Estimates, from a fitted model

ML-estimated volume per atom [Å³]:
AlMg3As3, 22.7
FeCaBaF7, 14.11
Mg7K3Li2 (Cmmm), 31.0
CaAs2Pd2O8, 13.70
Ga2Mn3Yb3Si, 19.85
SrSGa, 24.7
ScH3I2O8, 12.63
Zn0.81Mg0.19Se, 23.3
Li3Bi6IO10, 17.12
ZrHfSr2P4, 22.7
Cd3NdP3, 23.5
MoAg3, 16.62
Zr6NdBa2Cl17, 25.8
Cr0.7Te0.3, 16.89
SrCu2Hg2O4, 16.16
Er4W4Pt11, 17.12